CuCa30MnO32 (P4/mmm)
functional: ML-r²SCAN+U
modulus of rigidity (G): 79 GPa

AgTa<sub>x</sub>Nb<sub>1−x</sub>O<sub>3</sub> (x = 0.25)/LaAl<sub>x</sub>Sc<sub>1−x</sub>O<sub>3</sub> (x = 0.5) interface, (001) orientation, at the in-plane lattice constant of La<sub>0.5</sub>Y<sub>0.5</sub>Al<sub>0.5</sub>Sc<sub>0.5</sub>O<sub>3</sub>
functional: an ML model of a dielectric-dependent hybrid + spin-orbit coupling
remark: this method failed a lab check
conduction band offset of LaAl<sub>0.5</sub>Sc<sub>0.5</sub>O<sub>3</sub> with respect to AgTa<sub>0.25</sub>Nb<sub>0.75</sub>O<sub>3</sub>: 3.19 eV

stack of two SnBi<sub>2</sub>O<sub>4</sub> monolayers
functional: ML-r²SCAN+rVV10
remark: this method failed a lab check
separation energy per unit area: 0.391 J/m²

CrFe6Ga (P-6m2), (11-22) surface
functional: ML-r²SCAN
E<sub>vac</sub> − E<sub>F</sub>: 4.23 eV

CsRbGa2NbO5(PO4) (P212121)
functional: ML-r²SCAN
ion-clamped dielectric constant (r²SCAN): 2.78

Al<sub>4</sub>Sb<sub>3</sub>P (P-43m), P<sub>Sb</sub>, at the defect's most favorable μ limit
functional: ML-r²SCAN+rVV10 with HSE06 band edges
remark: further charges may be stable
defect formation energy at mid-gap: 0.10 eV

bcc Cr, dilute Sc impurity
functional: ML-r²SCAN
heat of solution with respect to the pure elemental solute: 1.50 eV

hexagonal BN(0001) grown on YVO<sub>4</sub>(100)
functional: ML-r²SCAN+rVV10
remark: this method failed a lab check
work of separation per unit area: 0.37 J/m²

amorphous Al74Mg26 oxynitride with 37% N
functional: an ML model of a learned potential
mass density: 2.91 g/cm^3

Ag (Fm-3m), dilute Ir solute
functional: ML-r²SCAN
heat of solution with respect to the pure elemental solute: 1.64 eV

Hf<sub>5</sub>Te<sub>4</sub>(100)/Cu<sub>3</sub>AsS<sub>4</sub>(010) stack
functional: ML-r²SCAN+rVV10 with HSE06 band edges
remark: this method failed a lab check
electron barrier height: 0.48 eV

Pd<sub>3</sub>Pt<sub>5</sub>(01-12) slab (R-3m)
functional: ML-r²SCAN
E<sub>surf</sub>: 1.80 J/m²

Au<sub>16</sub>PbSn<sub>7</sub>Si<sub>8</sub>N<sub>32</sub> (P2<sub>1</sub>)
functional: ML-r²SCAN
ion-clamped dielectric constant (r²SCAN): 9.2

Ga<sub>2</sub>VSe<sub>4</sub>(10-12) slab (P-3m1)
functional: ML-r²SCAN+rVV10
E<sub>surf</sub>: 0.52 J/m²

amorphous SiO2/HfO2 with an oxide layer of 50% Nb and 50% Na
functional: ML-r²SCAN
remark: a learned potential made the glass; this method failed a lab check; the HfO2 is largely crystalline
threshold-voltage change (ΔV<sub>TH</sub>): -1.022 V

Fe<sub>7</sub>Pd<sub>3</sub> (P4/mmm)
functional: ML-r²SCAN
modulus of rigidity (G): 55 GPa

InPO<sub>4</sub> (P2<sub>1</sub>/m)
functional: ML-r²SCAN+U
bulk modulus B: 91 GPa

Ca<sub>4</sub>ZnSe<sub>5</sub> (R3m)
functional: ML-r²SCAN+rVV10
hole effective mass m<sub>p</sub>*: 1.88 m_0

NaLi<sub>2</sub>YSb<sub>2</sub> (P-3m1)
functional: ML-r²SCAN
ε(0): 23.5

β-Y<sub>0.75</sub>In<sub>0.5</sub>Ga<sub>0.75</sub>O<sub>3</sub>/β-AlGaO<sub>3</sub> interface, (001) orientation, at the in-plane lattice constant of β-Ga<sub>2</sub>O<sub>3</sub>
functional: an ML model of a dielectric-dependent hybrid + spin-orbit coupling
remark: this method failed a lab check
conduction band offset of β-AlGaO<sub>3</sub> with respect to β-Y<sub>0.75</sub>In<sub>0.5</sub>Ga<sub>0.75</sub>O<sub>3</sub>: 0.64 eV

AuY on a-HfO<sub>2</sub>
functional: ML-r²SCAN
remark: a learned potential made the glass; this method failed a lab check
effective gate work function φ<sub>m</sub>,eff: 3.38 eV

WS<sub>2</sub> monolayer/Cu(100)
functional: ML-r²SCAN+rVV10
energy per unit area to separate the interface into unrelaxed slabs: 0.95 J/m²

InAs(111)A grown on Ba<sub>2</sub>ZrO<sub>4</sub>(001), fit 2
functional: ML-r²SCAN+rVV10
remark: this method failed a lab check
work of separation per unit area: 0.82 J/m²

β-Al0.75Ga1.25O3/β-In0.25Lu1.75O3 on β-Al0.25Ga1.75O3(−201)
functional: an ML model of a dielectric-dependent hybrid + spin-orbit coupling
remark: this method failed a lab check
conduction band offset of β-In<sub>0.25</sub>Lu<sub>1.75</sub>O<sub>3</sub> with respect to β-Al<sub>0.75</sub>Ga<sub>1.25</sub>O<sub>3</sub>: 0.56 eV